{"compound": "CsMgAlF6", "space_group": "Imma, No. 74", "method": "an ML model of an optimally tuned hybrid with spin-orbit coupling", "estimated band gap [eV]": 11.26}
{"compound": "LaHfSb", "space_group": "P4/nmm", "method": "ML-r2SCAN meta-GGA", "incompressibility [GPa]": 75}
{"compound": "KVN2 (010)", "space_group": "Cmce, No. 64", "method": "ML-r2SCAN meta-GGA", "ionisation energy [eV]": 3.04}
{"compound": "MnGa2Si6GeIr5", "space_group": "R3m, No. 160", "method": "ML-r2SCAN meta-GGA", "formation energy per atom [eV per atom]": -0.49}
{"compound": "Rb2Bi2US6", "space_group": "C2/m", "system": "at 300 K", "method": "ML-r2SCAN meta-GGA", "isotope-pure lattice thermal conductivity (LTC) [W/(m K)]": 1.22}
{"compound": "lithium gallium selenide (100)", "space_group": "I-42d, No. 122", "method": "ML-r2SCAN+rVV10", "E_surf [J m-2]": 0.69}
{"compound": "Al host with Ir solute at T = 400 K", "method": "ML-r2SCAN meta-GGA", "GB segregation free energy [eV]": -0.63}
{"compound": "In2AlN3 (11-20)", "space_group": "P6_3mc, No. 186", "method": "ML-r2SCAN meta-GGA", "E_surf [J m-2]": 1.57}